Estimates, from a fitted model

For each compound: ML-estimated band gap [eV]; ML-estimated Debye temperature [K]
Ir4AlSbSe9 0.79 232
KZn2AsO9 4.3 308
Pr0.08Er0.92PS4 3.0 263
CsAlTe2 2.8 115
LaV5Co4O18 1.7 428
CsPbBr0.5Cl2.5 2.8 143
K6Co4O9 1.2 309
Na3InCl6 4.6 214
Ga0.9Sb1.1Se0.03 0.63 257
RbGe2N3 3.2 493
BGeKTe4 1.2 143
Sn6Bi32S21 0.34 162
MnS1.8Te0.2 1.6 312
Ba1.92Cu2S5Tl0.08Zr 1.4 276
Y5Cu6O4N7 1.5 393
CdLa0.1Cr1.9S4 1.6 298